{"compound": "hexagonal Ru (10-11)/α-ThSiO4 (100) stack", "method": "ML-r2SCAN+rVV10 with HSE06 band edges", "remark": "this method failed a lab check", "electron injection barrier [eV]": 2.84}